Estimated by a model fitted to DFT

ML-estimated HSE06 run on 4H-SiC, single In atom replacing Si and the Mn_i defect on neighbouring sites finished: stabilization energy of the pair in In_Si(-1) + Mn_i(+2) → In_Si–Mn_i(+1) = 1.37 eV